Surrogate-model predictions

formula & theory & remark & work of separation [J m-2] \\
\hline
tetragonal HfH$_2$(112) on a SiO$_2$(001) (P4$_1$2$_1$2) substrate & surrogate r²SCAN+rVV10 & this method failed a lab check: work of separation & 2.36 \\
film of pyrochlore lutetium stannate (110) on tetragonal copper zinc germanium sulfide (110) & surrogate r²SCAN+rVV10 & - & 0.69 \\
Cmcm Pd3S(110) on I4/mcm CoSn2(100) & surrogate r²SCAN+rVV10 & - & 2.71 \\
hexagonal Pt$_2$Ge(10$\bar{1}$0) on a cubic BAs(110) substrate & surrogate r²SCAN+rVV10 & this method failed a lab check: work of separation & 2.25 \\
orthorhombic YSi(111) on a hexagonal YSi$_2$(10$\bar{1}$0) substrate & surrogate r²SCAN+rVV10 & - & 1.94 \\
cubic Pd$_3$Sn(100) on an orthorhombic PbZrO$_3$(100) substrate & surrogate r²SCAN+rVV10 & this method failed a lab check: work of separation & 1.06 \\
cubic HfB$_{12}$(111) on a trigonal Mg$_4$Nb$_2$O$_9$(0001) substrate & surrogate r²SCAN+rVV10 & this method failed a lab check: work of separation & 1.08 \\
orthorhombic V$_2$B$_3$(010) on a hexagonal BN(0001) substrate & surrogate r²SCAN+rVV10 & this method failed a lab check: work of separation & 1.3 \\
Pna21 CdP2(100) on I4/mmm Ca4Sb2O(001) & surrogate r²SCAN+rVV10 & - & 0.61 \\
cubic FeNi$_3$(110) on a cubic C(110) substrate & surrogate r²SCAN+rVV10 & this method failed a lab check: work of separation & 4.58 \\
hexagonal Sr(10$\bar{1}$1) on a hexagonal Ni$_3$N(0001) substrate & surrogate r²SCAN+rVV10 & - & 3.08 \\
tetragonal Ti$_4$O$_5$(100) on an orthorhombic TaB(010) substrate & surrogate r²SCAN+rVV10 & - & 3.62 \\
rhombohedral Zr$_3$O(0001) on a monoclinic Nb$_2$O$_5$(100) substrate & surrogate r²SCAN+rVV10 & this method failed a lab check: work of separation & 4.91 \\
Cmcm BaPd(010) on Fm-3m HfN(100) & surrogate r²SCAN+rVV10 & - & 0.79 \\
cubic Ir$_2$P(111) on a cubic Li$_3$Sb(100) substrate & surrogate r²SCAN+rVV10 & this method failed a lab check: work of separation & 2.06 \\
rhombohedral Ga$_2$O$_3$(0001) on a trigonal Mg$_4$Nb$_2$O$_9$(0001) substrate & surrogate r²SCAN+rVV10 & - & 2.2 \\